Machine-learning estimates for materials that may not exist (not simulated directly).

| formula | method | remark | electron barrier from the first layer into the second [eV] |
|---|---|---|---|
| β-Ga2O3–β-Al1.5Ga0.5O3 heterointerface grown on β-Al0.25Ga1.75O3(001) | an ML model of a dielectric-dependent hybrid + SOC | this method failed a lab check | 1.30 |